Surrogate-model predictions

Task: estimate the ML-r2SCAN+rVV10 result for the P-62m Pt2Ge(10-10)/I4/mcm Ir3Si(110) interface.
Answer: W_sep 4.09 J/m²

Q: What does ML-r2SCAN+rVV10 give for Sr(001)/Al2O3(01−12) (corundum type) (remark: this method failed a lab check: a work of adhesion's change between two substrates)?
A: The W_sep is 0.87 J/m².

Q: What does ML-r2SCAN+rVV10 give for I4/mmm NbGa3(112) on P63mc GaN(11-20) (remark: this method failed a lab check: work of separation)?
A: The W_sep is 2.16 J/m².

Q: What does ML-r2SCAN+rVV10 give for the P63/mmc CrSb(10-10)/Fm-3m Ir(110) interface?
A: The W_sep is 3.72 J/m².

Task: estimate the ML-r2SCAN+rVV10 result for CuPd(110) on TiO2(101) (anatase structure) (remark: this method failed a lab check: a work of adhesion's change between two substrates).
Answer: W_sep 0.95 J/m²

Task: estimate the ML-r2SCAN+rVV10 result for I4/mcm CuAl2(110) on P4/mmm NbIr(101).
Answer: W_sep 3.97 J/m²

Task: estimate the ML-r2SCAN+rVV10 result for the P6/mmm NbB2(0001)/Fm-3m Ir(111) interface.
Answer: W_sep 6.25 J/m²

Q: What does ML-r2SCAN+rVV10 give for Fm-3m VN(100) on F-43m BAs(100) (remark: this method failed a lab check: work of separation)?
A: The W_sep is 2.13 J/m².

Task: estimate the ML-r2SCAN+rVV10 result for the P212121 GeF2(100)/P-43m Cu3VS4(110) interface.
Answer: W_sep 0.61 J/m²

Q: What does ML-r2SCAN+rVV10 give for the P-4m2 CdZnTe2(112) [zincblende (110)]/P-3m1 MgCl2(0001) interface?
A: The W_sep is 0.15 J/m².

Q: What does ML-r2SCAN+rVV10 give for the P-3m1 Sc2C(0001)/P63/mmc MoS2(0001) interface (remark: this method failed a lab check: work of separation)?
A: The W_sep is 2.85 J/m².

Task: estimate the ML-r2SCAN+rVV10 result for the Pm-3m Ti3AlC(100)/Cmcm Sr3Sn2O7(100) interface (remark: this method failed a lab check: work of separation).
Answer: W_sep 1.82 J/m²